# Values estimated by a neural network for real and hypothetical materials

compound & space group & functional & result \\
\hline
Th4Pd10In21 & C2/m & ML-DFT (r2SCAN) & estimated E_gap 0.00 eV \\
ordered ScSb0.5As0.5 & R-3m & ML-DFT (r2SCAN) & bulk modulus B0 80 GPa \\